A machine-learned model estimated all of the following values to approximate the stated functional; they are not calculations or measurements. Some random noise has been added.

For the interfacial dopant segregation energy of Zn substituting for Si at the interface of Si(111) with an overlayer of Bi (remark: an idealized interface), ML-r2SCAN yields -0.9 eV.
Within the ML-r2SCAN approximation, the segregation energy per dopant atom for Te on a host lattice site in the interfacial region of NiZn/Si(001) (remark: an idealized interface) takes the value -1.29 eV.
The ML-r2SCAN number for the segregation energy of Zn at an interstitial site at an interface site in the PdGe/Ge(111) stack (remark: an idealized interface) is -2.3 eV.
What does ML-r2SCAN give for the segregation energy of one Li atom in an interstitial position at an interface site in the Nb3Ge/Si(111) stack (remark: an idealized interface)? -0.8 eV.
What does ML-r2SCAN give for the segregation energy (dopant energy at the best interface site minus that inside the semiconductor) of the N_i defect where Sb (arsenic type) meets Si(111) (remark: an idealized interface)? -1.2 eV.
The ML-r2SCAN segregation energy (minimum dopant energy over interface sites minus its energy within the semiconductor) for a substitutional Se atom at the interface that Si(001) forms with amorphous La2O3 (remark: an idealized interface; a learned potential made the glass) is -0.7 eV.
Note on the P-on-Si substitution at the buried interface of Ca2N (relaxed from COD 2200084)-covered Si(111) (remark: an idealized interface): segregation energy (energy change on moving the dopant from inside the semiconductor to its most stable interface site) with ML-r2SCAN is about -1.35 eV.
For an extra F atom between lattice sites at an interface site in the SrSi (relaxed from COD 1538529)/Si(110) stack (remark: an idealized interface), ML-r2SCAN gives the best-site segregation energy (interface minus semiconductor interior) as about -2.9 eV.
Evaluating the segregation energy (best interface site versus semiconductor bulk, negative values favour pile-up) for the Ta interstitial located at the Si(111)/Ga (α-gallium) boundary (remark: an idealized interface) with ML-r2SCAN gives -2.75 eV.
ML-r2SCAN bulk-to-interface transfer energy (dopant energy at the best interface site minus that in the semiconductor) for one Cl atom in an interstitial position at the interface of Si(001) with an overlayer of AuSn (remark: an idealized interface): -3.3 eV.
Modelling the Al_i defect at the junction of MnSi (FeSi type) and SiGe(001) (remark: an idealized interface) with ML-r2SCAN, one finds that the solute segregation energy (energy with the dopant at its preferred interface site less that with it in the semiconductor) is -2.4 eV.
